compound; symmetry; system; functional; surface energy [J/m²]
monoclinic CaVHSiO4(11-1); C2/c; -; ML-DFT (r2SCAN); 1.23
tetragonal ordered LiIn0.5Ga0.5Te2(102); I-4; -; ML-DFT (r2SCAN); 0.36
tetragonal MnFe5Al2(112); P-4m2; -; ML-DFT (r2SCAN); 1.96
monoclinic CaZr2O5(11-2); Cc; -; ML-DFT (r2SCAN); 1.17
La4Ni3Ag; Pmm2; (100) surface; ML-DFT (r2SCAN); 0.82
orthorhombic PrAuTe2(131); Cmcm; -; ML-r2SCAN+rVV10; 0.57
orthorhombic YRhPtAu(010); Pmmm; -; ML-DFT (r2SCAN); 1.75
monoclinic Sr3AsN(110); C2/m; -; ML-r2SCAN+rVV10; 0.77